Machine-learning estimates, not calculations

Calculations on P21 HfZrO4(001) [ferroelectric hafnia (100)] on F-43m BeS(100) with surrogate r2SCAN+rVV10 yield a work of separation of 2.23 J/m². With surrogate r2SCAN+rVV10, we obtain for YSe(100) on a LaOF(101) substrate (remark: this method failed a lab check: work of separation) a work of separation of 0.9 J/m². With surrogate r2SCAN+rVV10, we obtain for HfIr3(100) on an OsAl2(110) substrate (remark: this method failed a lab check: work of separation) a work of separation of 4.99 J/m². Calculations on Mg(10-10) on a CrB(111) substrate with surrogate r2SCAN+rVV10 yield a work of separation of 2.48 J/m². With surrogate r2SCAN+rVV10, we obtain for A15 W(110) on a NdPdBi(110) substrate (remark: this method failed a lab check: work of separation) a work of separation of 3.18 J/m². Calculations on PtTe(0001) on a Pa(101) substrate with surrogate r2SCAN+rVV10 yield a work of separation of 2.11 J/m². Calculations on Mo2B(101) on a NbB(001) substrate with surrogate r2SCAN+rVV10 yield a work of separation of 5.18 J/m². With surrogate r2SCAN+rVV10, we obtain for TbZn(110) on a Ho(0001) substrate a work of separation of 2.35 J/m². Calculations on ZnO(11-20) on a Ba3V2O8(01-15) substrate with surrogate r2SCAN+rVV10 yield a work of separation of 0.86 J/m². Calculations on NiSi2(111) on a V3Ge(111) substrate with surrogate r2SCAN+rVV10 yield a work of separation of 4.1 J/m². Calculations on CaAg(001) on a Ta(110) substrate with surrogate r2SCAN+rVV10 yield a work of separation of 2.18 J/m². With surrogate r2SCAN+rVV10, we obtain for ThNiSn(110) on a ZrGeTe4(010) substrate a work of separation of 1.17 J/m².